Compound	Symmetry	Functional	Remark	Result
interface of In₀.₁₂₅Ga₀.₈₇₅As₀.₁₈₇₅Sb₀.₈₁₂₅ with InAlSb (In fraction 0.25), coherently strained to (110)-oriented GaSb	-	ML-HSE06+SOC	this method failed a lab check	conduction band discontinuity ΔEc (positive if higher in In₀.₂₅Al₀.₇₅Sb) 0.70 eV
VTeF₃	P2₁/c	ML-r²SCAN+U	without LO-TO splitting	highest-frequency Γ mode without LO–TO splitting 507 cm⁻¹